Values estimated by a neural network for materials that may not exist:

Zn7Ga5Ni6P3Pd18 [No. 139] / ML-DFT-r2SCAN / plasma energy ħω_p: 3.87 eV